Learned estimates of DFT results (not simulated directly)

With ML-r2SCAN+rVV10, we obtain for CoTa2Te6 [P21/m] an estimated energy band gap of 0.00 eV.